Estimates, from a fitted model

ML-estimated Debye temperature [K]
BaNi0.7Co0.3O: 236
NbAlAu2 (Fm-3m): 171
AlHfRh2: 327
BaSFeAs2: 257
Y0.8Sn0.2: 252
LiCuPO4: 519
MgNb3S6: 380
YPt2Sn: 237